crystal  space group  case  functional  dissolution energy from the elemental solute [eV]
Nb  Im-3m  dilute Ru impurity  ML-r2SCAN  -1.1
omega-Hf  -  dilute Sc impurity  ML-r2SCAN  0.0